Machine-learning estimates, not calculations

Crystal  Theory  W_sep [J m⁻²]
Ca₃SiO(110)/InGaO₃(101̄0) interface  surrogate r²SCAN+rVV10  1.6
HfTe₃(001)/Rh₂P(100) interface  surrogate r²SCAN+rVV10  2.28